These calculated values have been blurred a little, so none is exact

When P on Ge's site next to Sb on Si's site in zinc-blende SiGe [F-43m] (an ordered alloy) is calculated with approximate HSE06 (remark: P_Ge–Sb_Si(+2) can rearrange into a lower defect), the double donor level (+1/+2) above E_v is 0.7 eV.

We ran approximate HSE06 on Mg on Hf's site next to a vacancy of O in HfZrO4 [Pc] (an ordered alloy) (remark: the host may rearrange around Mg_Hf–v_O(+2); a lower state of Mg_Hf–v_O(+2) may be missing) and found that its transition level (0/+2) above E_v is 1.19 eV.

When O on As's site next to Sn on Ga's site in zinc-blende GaAs [F-43m] is calculated with approximate HSE06, the transition level (0/+2) above E_v is -0.21 eV.

When the Ga_Al-Hf_Al complex in alpha-Al2O3 is calculated with approximate HSE06, the transition level (−1/+1) above E_v is 5.71 eV.